All values below are estimates from a machine-learned model of what the named method would give, not calculations or measurements. Some random noise has been added.

If ML-predicted r2SCAN is used for WC-ended W2C(110) (ζ-Fe2N structure) coated with Ti(0001), with 8.8 atoms of S per square nanometre at the boundary (remark: not checked against measurements), the resulting film-substrate work of separation (including relaxation, with the impurity remaining on the surface where it is more stable) is 2.9 J/m².
For a system consisting of Au substituting for N paired with one Cu atom in place of a host N atom at nearest-neighbour distance in Si2N2O, the ML-predicted HSE06 neutral binding energy (referenced to the two isolated neutral defects, positive if pairing is favoured) is 1.10 eV.
With exchange and correlation described by ML-predicted HSE06, the full dissociation energy (cost of separating the cluster into a vacancy and individual dopants, all neutral) for a complex of one vacancy and two Se and two B on adjoining lattice sites in silicon is 6.62 eV.
Within ML-predicted r2SCAN+rVV10, the relaxed adhesion energy (work per area to split the interface, minimized over which surface keeps the impurity) for the Cu(111)/shcherbinaite-type V2O5(001) interface with 12.2 atoms/nm² of B (remark: this method failed a lab check: a work of adhesion's change between two substrates) comes to 1.57 J/m2.
Next is Sc at a site normally held by Si adjacent to substitutional Sc on the Ge site in SiGe, where ML-predicted HSE06 puts the pair binding energy (neutral charge states, negative if unbound) at 2.10 eV.
We consider interstitial Al attached to a vacancy with two Se on neighbouring lattice sites in Ge, for which the ML-predicted HSE06 interstitial detachment energy (cost of moving the added interstitial far from the cluster, all species neutral) is 3.63 eV.
The ML-predicted HSE06 prediction for the defect-pair binding energy of Hf substituting for Si paired with Y at a site normally held by Ge at nearest-neighbour distance in SiGe, ordered as zinc blende (the real alloy is random) (remark: all defects neutral) is about 2.8 eV.
We consider the Ni(001)/ZrO2(101) (tetragonal zirconia structure) interface after the addition of a sheet density of 7.7e14 H atoms per cm² (remark: not checked against measurements), for which the ML-predicted r2SCAN relaxed separation energy per unit area is 0.8 J/m2.
Applied to substitutional Be where amorphous SiO1.22N0.52 meets SiGe(001) (remark: an idealized interface; a learned potential made the glass), ML-predicted r2SCAN gives the bulk-to-interface segregation energy as about -0.74 eV.
